Properties predicted by machine learning for known or invented materials (not calculations)

When an amorphous SiO2/HfO2 stack with an oxide layer whose cations are 75% indium and 25% barium is calculated with ML-r2SCAN meta-GGA (remark: a learned potential made the glass; this method failed a lab check; the HfO2 is largely crystalline), the Vth change is -0.60 V.
We ran ML-r2SCAN meta-GGA on an amorphous SiO2/HfO2 stack with an oxide layer whose cations are 75% tin and 25% zirconium (remark: a learned potential made the glass; this method failed a lab check; the HfO2 is largely crystalline) and found that its Vth change is -0.06 V.
We ran ML-r2SCAN meta-GGA on amorphous SiO2/HfO2 with an oxide layer of 75% Ta and 25% V (remark: a learned potential made the glass; this method failed a lab check; the HfO2 is largely crystalline) and found that its Vth change is -0.29 V.
When the amorphous SiO2/HfO2 interface with 3.6×10¹⁴ cations per cm² (50% Ca, 50% Tm) added as an oxide layer is calculated with ML-r2SCAN meta-GGA (remark: a learned potential made the glass; this method failed a lab check; the HfO2 is largely crystalline), the Vth change is -0.60 V.
When an amorphous SiO2/HfO2 stack with an oxide layer whose cations are 75% europium and 25% lanthanum is calculated with ML-r2SCAN meta-GGA (remark: a learned potential made the glass; this method failed a lab check; the HfO2 is largely crystalline), the Vth change is -0.46 V.
When an amorphous SiO2/HfO2 stack with an oxide layer whose cations are 75% molybdenum and 25% technetium is calculated with ML-r2SCAN meta-GGA (remark: a learned potential made the glass; this method failed a lab check; the HfO2 is largely crystalline), the Vth change is -0.23 V.
We ran ML-r2SCAN meta-GGA on amorphous SiO2/HfO2 with an oxide layer of 75% La and 25% Gd (remark: a learned potential made the glass; this method failed a lab check; the HfO2 is largely crystalline) and found that its Vth change is -0.61 V.
We ran ML-r2SCAN meta-GGA on amorphous SiO2/HfO2 with an oxide layer of 50% Cs and 50% Dy (remark: a learned potential made the glass; this method failed a lab check; the HfO2 is largely crystalline) and found that its Vth change is -1.16 V.